Machine-learned estimates follow: all values approximate what the named method would give, and none is a calculation or measurement. Some random noise has been added.

When MgAl$_2$O$_4$ (001) coated with Pd (111), with a sheet density of 8.4e14 O atoms per cm² at the boundary (remark: this method failed a lab check: a work of adhesion's change between two substrates) is treated with surrogate r²SCAN+rVV10, the relaxed interfacial work of separation is 0.77 J/m2.
Note that the surrogate hybrid DFT (HSE06) complex binding energy (neutral pair from neutral constituents, positive if bound) for a S–F defect pair (S_Ge–F_Si) in zinc-blende Si0.5Ge0.5 (long-range-ordered alloy) is about 2.1 eV.
With exchange and correlation described by surrogate hybrid DFT (HSE06), the binding energy (positive if they attract) (between neutral defects) for Ge on Mg's site next to interstitial Cl in MgO (Fm-3m) is 4.25 eV.
For WSi$_2$ (001) covered first with O at a dose of 7.8e14 cm^-2 and then with Sn (100) (remark: this method has passed no lab check, and failed one on pairs that react), the surrogate r²SCAN+rVV10 impurity-modified work of separation is 1.5 J/m2.
Surrogate hybrid DFT (HSE06) puts the binding energy (positive if they attract) (between neutral defects) for interstitial Mo next to interstitial O in diamond cubic Si (Fd-3m) at 0.5 eV.
Note on $\mathrm{Fe_{Si}}$-$\mathrm{Ni_{Si}}$ in zincblende SiGe (long-range-ordered alloy): pairing energy (neutral defects, energy released on pairing) with surrogate hybrid DFT (HSE06) is 0.96 eV.
Surrogate DFT (r2SCAN) | an overlayer of Cu (111) on ZrC (001) with a sheet density of 9.0e14 Cl atoms per cm² at the buried interface (remark: not checked against measurements) | relaxed film-substrate work of separation | 1.0 J/m2
The entry for interstitial Fe next to interstitial Zr in ZnTe (F-43m) records the surrogate hybrid DFT (HSE06) binding energy for neutral pair from neutral constituents (positive = bound) as 2.01 eV.
For one In atom in place of a host Ge atom at the junction of HfSi$_2$ and Ge (110) (remark: an idealized interface), the interfacial segregation energy expected from surrogate DFT (r2SCAN) is -0.5 eV.
